Surrogate-model predictions for known or invented materials:

(010)-oriented Nb3CoB7 surface [Cmcm] by ML-RPBE -> oxygen adsorption energy calculated with the RPBE functional -0.5 eV